Compound, Space group, Case, Method, Result
In2Cu3SnPd3O14, P1, -, ML-r2SCANh, static permittivity 13.2
KBiSiO4, P21/c, -, ML-HSE06, estimated band gap 4.73 eV
NaAlTi3O8, P-1, -, ML-r2SCAN, electronic permittivity 4.36
C7H14INaO6, C222_1, "O diffusion via vacancies, ion charge: -2, path: the easiest", ML-r2SCAN on a learned potential's paths, migration barrier 0.87 eV